Output of a DFT surrogate for possibly hypothetical materials (not first-principles results):

| Compound | Method | Remark | Threshold voltage shift [V] |
|---|---|---|---|
| amorphous SiO2/HfO2 with a mixed-oxide dipole layer (50% Ca, 50% W) | ML-r²SCAN | a learned potential made the glass; this method failed a lab check; the HfO2 is largely crystalline | -0.49 |
| amorphous SiO2/HfO2 with a mixed-oxide dipole layer (50% B, 50% Mo) | ML-r²SCAN | a learned potential made the glass; this method failed a lab check; the HfO2 is largely crystalline | -0.22 |
| amorphous SiO2/HfO2 with a mixed-oxide dipole layer (75% Tb, 25% Ce) | ML-r²SCAN | a learned potential made the glass; this method failed a lab check; the HfO2 is largely crystalline | -0.45 |
| amorphous SiO2/HfO2 with an oxide layer of 75% Dy and 25% Te | ML-r²SCAN | a learned potential made the glass; this method failed a lab check; the HfO2 is largely crystalline | -0.42 |
| amorphous SiO2/HfO2 with an oxide layer of 75% Sr and 25% Ga | ML-r²SCAN | a learned potential made the glass; this method failed a lab check; the HfO2 is largely crystalline | -0.89 |
| amorphous SiO2/HfO2 with a mixed-oxide dipole layer (50% Al, 50% Rb) | ML-r²SCAN | a learned potential made the glass; this method failed a lab check; the HfO2 is largely crystalline | -1.02 |
| amorphous SiO2/HfO2 interface modified by a layer of tin oxide | ML-r²SCAN | a learned potential made the glass; this method failed a lab check; the HfO2 is largely crystalline | -0.02 |
| amorphous SiO2/HfO2 stack with a layer of titanium oxide at a cation areal density of 10.9×10¹⁴ cm⁻² | ML-r²SCAN | a learned potential made the glass; this method failed a lab check; the HfO2 is largely crystalline | -0.09 |
| amorphous SiO2/HfO2 with a mixed-oxide dipole layer (75% Te, 25% V) | ML-r²SCAN | a learned potential made the glass; this method failed a lab check; the HfO2 is largely crystalline | -0.80 |
| amorphous SiO2/HfO2 with an oxide layer of 75% Dy and 25% Ti | ML-r²SCAN | a learned potential made the glass; this method failed a lab check; the HfO2 is largely crystalline | -0.28 |
| amorphous SiO2/HfO2 with a mixed-oxide dipole layer (75% Ca, 25% Na) | ML-r²SCAN | a learned potential made the glass; this method failed a lab check; the HfO2 is largely crystalline | -1.10 |
| amorphous SiO2/HfO2 with a mixed-oxide dipole layer (75% Nd, 25% Ge) | ML-r²SCAN | a learned potential made the glass; this method failed a lab check; the HfO2 is largely crystalline | -0.46 |
| amorphous SiO2/HfO2 interface modified by a layer of ytterbium oxide | ML-r²SCAN | a learned potential made the glass; this method failed a lab check; the HfO2 is largely crystalline | -0.25 |
| amorphous SiO2/HfO2 with a mixed-oxide dipole layer (75% Zr, 25% Ta) | ML-r²SCAN | a learned potential made the glass; this method failed a lab check; the HfO2 is largely crystalline | -0.10 |
| amorphous SiO2/HfO2 with a mixed-oxide dipole layer (75% Na, 25% Te) | ML-r²SCAN | a learned potential made the glass; this method failed a lab check; the HfO2 is largely crystalline | -1.37 |
| amorphous SiO2/HfO2 with an oxide layer of 50% P and 50% Yb | ML-r²SCAN | a learned potential made the glass; this method failed a lab check; the HfO2 is largely crystalline | -0.23 |